Rough figures, taken from calculations and perturbed at random.

The approximate DFT-HSE06 number for the metastable (0/−1) charge transition level below the CBM of N on O's site next to Sc on Hf's site in HfZrO4 (Pc, an ordered alloy) is about 2.81 eV.
The entry for F$_{\mathrm{O}}$-C$_{\mathrm{O}}$ in monoclinic zirconia (P2$_{1}$/c) (remark: C_O–F_O(+7) may not be converged) records the approximate DFT-HSE06 metastable (+7/+6) charge transition level below the CBM as 2.1 eV.
Turning to N$_{\mathrm{O}}$-Ga$_{\mathrm{Zn}}$ in monoclinic IGZO (P2/m, ordered mixed crystal), the approximate DFT-HSE06 metastable (+2/+1) charge transition level below the CBM amounts to about 3.2 eV.
Note on Si$_{\mathrm{C}}$-Al$_{\mathrm{C}}$ in cubic diamond (carbon): metastable (−2/−3) charge transition level below the CBM with approximate DFT-HSE06 is about 0.1 eV.
For a system consisting of S$_{\mathrm{O}}$-Nb$_{\mathrm{Hf}}$ in monoclinic hafnium oxide (remark: a level of Nb_Hf–S_O may be missing), the approximate DFT-HSE06 metastable (+5/+4) charge transition level below the CBM is about 3.55 eV.
If approximate DFT-HSE06 is used for Nb on Hf's site next to interstitial O in monoclinic HfO2 (P21/c), the resulting metastable (0/−1) charge transition level below the CBM is about 3.93 eV.
At the approximate DFT-HSE06 level, the metastable (−1/−2) charge transition level below the CBM for Be on B's site next to interstitial H in BN (F-43m) is about 1.39 eV.
With the approximate DFT-HSE06 functional, the metastable (−1/−2) charge transition level below the CBM for Sn$_{\mathrm{Hf}}$-In$_{\mathrm{Hf}}$ in m-hafnium oxide works out to about 0.53 eV.
As for C on O's site next to Si on Zr's site in monoclinic ZrO2 (P21/c), the metastable (0/−1) charge transition level below the CBM with approximate DFT-HSE06 comes out at 1.8 eV.
If approximate DFT-HSE06 is used for a C$_{\mathrm{O}}$ center in monoclinic HZO (Pc, ordered mixed crystal), the resulting metastable (0/−1) charge transition level below the CBM is 2.64 eV.
As for V$_{\mathrm{Te}}$-V$_{\mathrm{Te}}$ in sphalerite zinc telluride (remark: v_Te–v_Te can rearrange into a lower defect), the metastable (+2/+1) charge transition level below the CBM with approximate DFT-HSE06 comes out at 1.26 eV.
Approximate DFT-HSE06 predicts the metastable (+1/0) charge transition level below the CBM for Li on Ga's site next to S on O's site in β-Ga2O3 (C2/m) to be about 1.8 eV.
The entry for interstitial F next to interstitial H in monoclinic HfO2 (P21/c) (remark: F_i–H_i can rearrange into a lower defect) records the approximate DFT-HSE06 metastable (0/−1) charge transition level below the CBM as 0.03 eV.
